Estimates, from a fitted model

For each compound: ML-estimated mean atomic volume [Å³ per atom]; ML-estimated formation enthalpy [eV per atom]
UTaSi3 is 17.12 -0.54
Na6U5V2O23 (C2/c) is 14.34 -2.91